Output of a DFT surrogate for possibly hypothetical materials (not simulated directly):

Formula  Symmetry  System  Functional  Remark  Result
amorphous Mg46As33Al21 oxide  -  -  an ML model of a learned potential  -  density 3.35 g/cm3
Hg3As2S6  P-3  -  ML-r2SCAN+rVV10  without LO-TO splitting  maximum zone-center phonon frequency (no LO-TO splitting) 395 cm^-1
ML phosphorene supported on Ca2N  -  -  ML-r2SCAN+rVV10 with HSE06 band edges  this method failed a lab check  barrier height ΦBn 0.34 eV
Na4LaCdSbTeO10  C2  -  ML-r2SCAN meta-GGA  -  effective hole mass 6.7 m_0
NiS(11-20) (R3m) grown on TaON(11-1) (P2_1/c)  -  -  ML-r2SCAN+rVV10  this method failed a lab check  interfacial work of separation 0.91 J/m²
Ca(111) (Fm-3m)/Cu2HgGeS4(001) (I-42m) Schottky contact  -  -  ML-r2SCAN+rVV10 with HSE06 band edges  this method failed a lab check  barrier height ΦBn 0.36 eV
InSb/Cd0.8125Mg0.1875Se heterojunction on GaSb(001)  -  -  ML-HSE06+SOC  this method failed a lab check  ΔEc (second layer relative to the first layer) -0.25 eV
triplite-type Cd2(PO4)F  -  -  ML-r2SCAN meta-GGA  -  rigidity modulus 31.3 GPa
Si16H9RuC9N2  C2  -  ML-r2SCAN+rVV10  -  effective mass of electrons 3.4 m_0
BiCl5(310)  I4/m  from the bulk band edges  ML-r2SCAN+rVV10  -  valence band maximum below the vacuum level 8.00 eV
Ru  P6_3/mmc  Co as a dilute alloying solute  ML-r2SCAN meta-GGA  -  dissolution energy from the elemental solute 0.57 eV
KF3  Pnma  at 300 K  ML-r2SCAN meta-GGA  -  lattice thermal conductivity κl in the absence of isotopic disorder 1.29 W/m-K